Crystal	Space group	System	Method	Remark	Deepest defect level measured from the nearest band edge [eV]
AgPS	Pnma, #62	Mg interstitial	ML-r2SCAN, against HSE06's band edges	-	0.32
copper zinc gallium telluride CuZn2GaTe4	I-42m, #121	Mn-for-Ga substitution	ML-r2SCAN, against HSE06's band edges	-	0.34
DyAmO3	R3c	interstitial B	ML-r2SCAN, against HSE06's band edges	4f levels left out	1.2
ordered Sb2Se2.625S0.375	P-1, #2	In interstitial	ML-r2SCAN+rVV10, against HSE06's band edges	-	0.5
lutetium tungsten oxide Lu2W3O12	R-3c, #167	H interstitial	ML-r2SCAN, against HSE06's band edges	-	1.7
Zn2GaPN4	I-4, #82	Mn-for-Ga substitution	ML-r2SCAN, against HSE06's band edges	-	1.7
ordered GaSb0.75As0.25	I-42m, #121	H interstitial	ML-r2SCAN+rVV10, against HSE06's band edges	-	0.29
gallium selenide Ga7Se10	R32, #155	Pd-for-Ga substitution	ML-r2SCAN+rVV10, against HSE06's band edges	-	1.1
BaSrGaNbO6	F-43m	interstitial Si	ML-r2SCAN, against HSE06's band edges	-	1.3
Cu2CdGeTe3Se	Cm, #8	H interstitial	ML-r2SCAN+rVV10, against HSE06's band edges	-	0.19
gallium arsenide GaAs	F-43m, #216	Mg-for-Ga substitution	ML-r2SCAN, against HSE06's band edges	-	0.12
silver aluminum selenide AgAlSe2	I-42d, #122	Br interstitial	ML-r2SCAN+rVV10, against HSE06's band edges	-	0.9